Sr4Sb2O (space group I4/mmm), (110) surface, from the bulk band edges by ML-r2SCAN+rVV10 -> VBM depth below vacuum 2.38 eV
Y3ZrPd8Pt8Se20 (space group No. 6) by ML-r²SCAN -> formation energy -0.78 eV per atom
monolayer MoTe2 on ZrSiTe by ML-r2SCAN+rVV10 with HSE06 band edges (remark: this method failed a lab check) -> n-type Schottky barrier height 1.17 eV
NaBeAsO4 (space group No. 146) by ML-r2SCANh -> predicted bandgap energy 5.92 eV
Gd3(BiO3)2F3 (space group C2/c) by ML-HSE06 -> clamped-ion dielectric permittivity ε(∞) 3.84
LiRhO2 (10-14) [R-3m]/KAlF4 (001) [P4/mbm] stack by ML-r2SCAN+rVV10 (remark: this method failed a lab check) -> work of separation W_sep 0.34 J/m2
TlInBr3 (space group No. 14) by ML-r²SCAN -> Tr(κ_L)/3 of the isotopically pure material at 300 K (BTE, r2SCAN functional) 0.240 W/mK
melt-quenched amorphous Te41In5Se54 by ML-r2SCAN+rVV10 (remark: a learned potential made the glass) -> energy of formation ΔE_f 0.01 eV per atom
amorphous Hf54Ta32Zn14 oxide by ML-r2SCAN+rVV10 (remark: a learned potential made the glass) -> energy of formation ΔE_f -3.28 eV per atom
a-Co56Cr29B15 by ML-r²SCAN (remark: a learned potential made the glass) -> density 7.74 g/cm3
YZrSc8TiRu (space group No. 12) by ML-r²SCAN -> plasma energy ħω_p 1.67 eV
SrZr0.25Ti0.75O3/NaSbO3 grown on SrZr0.75Hf0.25O3(001) by an ML model of a dielectric-dependent hybrid+SOC (remark: this method failed a lab check) -> conduction-band edge of NaSbO3 above that of SrZr0.25Ti0.75O3 -1.61 eV
Y8As7PO32(0 0 1) surface (space group No. 1) by ML-r²SCAN -> surface energy 0.79 J/m2
CH3NH3F (space group R3m), (11-20) surface by ML-r²SCAN -> surface energy 0.15 J/m2
melt-quenched amorphous 65.3In2O3–34.7TiO2 (mol%) by ML-r2SCAN+rVV10 (remark: a learned potential made the glass) -> density 6.34 g/cm3
Hf2MoB2(2 1 1) surface (space group No. 127) by ML-PBEsol -> surface energy 3.05 J/m2
HfC/ZnO (10-10) by ML-r2SCAN with HSE06 band edges (remark: this method failed a lab check) -> n-type Schottky barrier height -0.26 eV
Ti2GaN (0001) [P6_3/mmc]/CuAlS2 (101) [I-42d] stack, coincidence cell 2 by ML-r2SCAN+rVV10 (remark: this method failed a lab check) -> work of separation W_sep 2.70 J/m2
Mg28Cr2Co3Rh3O38 (space group P-6m2) by ML-r2SCAN+U -> formation energy -2.62 eV per atom
C18H22ScO14 (space group No. 2) by ML-HSE06 -> predicted bandgap energy 3.73 eV
Na5Au3 (space group No. 140) by ML-r²SCAN -> plasma energy ħω_p 3.76 eV
Cr4Te3Se3O18 (space group R3m) by ML-r2SCAN+rVV10 -> K_0 72 GPa
BaBe4O5 (space group No. 160), diffusion of interstitial beryllium, ion charge: 2, path: the easiest by ML-r2SCAN on a learned potential's paths -> migration energy 0.89 eV
ScCo/Ge (001) by ML-r²SCAN -> specific interfacial energy 0.00 J/m2